Machine-learning estimates, not calculations

1. wurtzite GaN in P63mc, interstitial Cl next to interstitial Cu: surrogate HSE06 (remark: shallow levels aren't counted) thermodynamic +2/+1 level above the valence band 1.83 eV
2. 4H-SiC in P63mc, Mg_C-N_C pair: estimated HSE06 (remark: shallow levels aren't counted) E(+3/+2) − E_VBM 0.14 eV
3. m-ZrO2, substitutional B on the Zr site directly beside substitutional La on the Zr site: surrogate HSE06 binding energy at E_F = the conduction band's bottom 0.47 eV
4. monoclinic HfO2 in P21/c, Lu on Hf's site next to P on Hf's site: surrogate HSE06 neutral complex dissociation energy 4.27 eV
5. α-Al2O3, Al on O's site next to interstitial Cu: ML-HSE06 reaction energy gain for Al_O(+3) + Cu_i(+1) → Al_O–Cu_i(+4) -0.04 eV
6. wurtzite BeO, Cl on O's site next to Li on Be's site: ML-estimated HSE06 pair binding energy at total charge +1 1.36 eV
7. diamond cubic Si in Fd-3m, nearest-neighbour configuration of C at an interstitial site and the Cr_i defect: surrogate HSE06 binding energy for E_F pinned at mid-gap 1.64 eV
8. wurtzite AlN, nearest-neighbor pair of a vacancy on the aluminum site and the aluminum vacancy: ML-predicted HSE06 E_B (neutral) 0.84 eV